At the ML-r2SCAN level, the Lu_Ge–Ge_Lu double antisite in Lu4SnGe3O14 [P-1, triclinic] (charge: 0) shows an energy to exchange two nearby atoms of 2.92 eV.
At the ML-r2SCAN level, Rb2LiCuSeS [Pmm2, orthorhombic] shows a formation energy of -1.08 eV/atom.